crystal; space group; case; method; κ_lat without phonon-isotope scattering [W m-1 K-1]
cubic HfCu₄Se₄; #215; at 300 kelvin; ML-r2SCAN; 2.36
triclinic V₅Na₅O₂F₁₇; #1; at 300 kelvin; ML-r2SCAN+U; 1.86